All values below are estimates from a machine-learned model of what the named method would give, not calculations or measurements. Some random noise has been added.

The ML-HSE06 functional places the binding energy (energy released when two neutral defects form a neutral pair) for an interstitial W atom and interstitial Au on neighbouring sites in silicon at about 0.6 eV.
We consider substitutional Te and an interstitial Zr atom in adjacent positions in the germanium lattice, for which the ML-HSE06 neutral complex binding energy is 1.54 eV.
ML-HSE06 puts the association energy (energy released on pairing, with all species neutral) for a single Ta interstitial in the first coordination shell of a vacancy left by a missing Si atom in SiGe at 2.2 eV.
The pair stabilization energy (energy saved by combining two neutral defects into a neutral complex) that ML-HSE06 assigns to Au at an interstitial site paired with a single Ge vacancy at nearest-neighbour distance in SiGe is 3.5 eV.
